Estimates from a network trained on simulations.

ML-DFT (r2SCAN) predicts that La2MgCo2 (Immm) has an interband ε2 (3 eV) of 13.8.
ML-DFT (r2SCAN) predicts that Ta11Mn10Si12Ge (Amm2) has an interband ε2 (3 eV) of 16.4.
ML-DFT (r2SCAN) predicts that ZrAl5V2Ge2 (P-4m2) has an interband ε2 (3 eV) of 20.1.
ML-DFT (r2SCAN) gives K28As3P (P4332) an interband ε2 (3 eV) of 1.57.
ML-DFT (r2SCAN) gives Ru2HfSn (P4/mmm) an interband ε2 (3 eV) of 18.6.
ML-DFT (r2SCAN) predicts that YIrPdB2 (I-4m2) has an interband ε2 (3 eV) of 10.2.
ML-DFT (r2SCAN) gives Pd8In2F (P4/mmm) an interband ε2 (3 eV) of 9.9.
ML-DFT (r2SCAN) gives Zr3ScGe2As9Pb3 (P4/mmm) an interband ε2 (3 eV) of 19.0.
ML-DFT (r2SCAN) predicts that Ca14Sc2Nb7FeIr24 (I2_12_12_1) has an interband ε2 (3 eV) of 15.2.
ML-DFT (r2SCAN) gives KCaAu10 (Pmmm) an interband ε2 (3 eV) of 7.53.
ML-DFT (r2SCAN) gives Mo2ScPt (P4_2/mmc) an interband ε2 (3 eV) of 18.9.
ML-DFT (r2SCAN) gives Mo2Pd4Pt3 (P-1) an interband ε2 (3 eV) of 24.0.
ML-DFT (r2SCAN) predicts that Mn3FeGeW (Pbam) has an interband ε2 (3 eV) of 18.0.
ML-DFT (r2SCAN) gives Ca4Au10Ba3 (Cmce) an interband ε2 (3 eV) of 6.11.
ML-DFT (r2SCAN) predicts that TaW5Mo2 (Pbam) has an interband ε2 (3 eV) of 21.0.
ML-DFT (r2SCAN) gives NpCo2Si2 (I4/mmm) an interband ε2 (3 eV) of 11.8.
ML-r2SCAN+rVV10 gives LaAg3Br2Cl6 (C2/m) an interband ε2 (3 eV) of 0.446.
ML-DFT (r2SCAN) predicts that YPt2NiFe (I-4m2) has an interband ε2 (3 eV) of 13.3.
ML-DFT (r2SCAN) predicts that Al2W3Si (P6_3/mmc) has an interband ε2 (3 eV) of 16.4.
ML-DFT (r2SCAN) gives Sr3Tm2Hf6Zr21N34 (I4/mmm) an interband ε2 (3 eV) of 3.46.
ML-DFT (r2SCAN) gives CaSc3Zn4 (P4/mmm) an interband ε2 (3 eV) of 11.4.
ML-DFT (r2SCAN) gives Sr6RuAs2 (P2) an interband ε2 (3 eV) of 7.29.
ML-DFT (r2SCAN) gives La4Cu2Sn3GeMo (P1) an interband ε2 (3 eV) of 14.1.
ML-DFT (r2SCAN) gives ScNb5Ga6 (C2221) an interband ε2 (3 eV) of 16.9.